Estimates, from a fitted model

For each compound: ML-estimated static dielectric constant; ML-estimated electronic dielectric constant
LiZn0.8Pt0.2VO4 | 9.8, 4.05
La3Te2NO | 19.5, 7.1
Ni4SmB3O10 | 9.7, 3.64
NiZrV2O8 | 12.5, 4.49
Ca2NdNbO6 | 28.5, 4.28
Ca2AsFS4 | 12.2, 4.66
NaYZnCr2S6 | 13.5, 6.9
Ca3MgFeSb3O13 | 15.5, 3.73
Ca4NdFe3O10 | 20.2, 4.54
Sr2Hf1.46Ti0.54O6 | 45.5, 4.27
Ba5Ta2Mn2P6O29 | 10.3, 3.17
ErTiNbO6 | 25.5, 4.88
BiNbCu0.007V0.0058Te0.0002O4.022 | 51, 5.7
Mg0.9Zn0.1V2O6 | 11.2, 4.36
FeHfO3 | 19.4, 4.49
KFe2Rh3O8 | 13.1, 6.2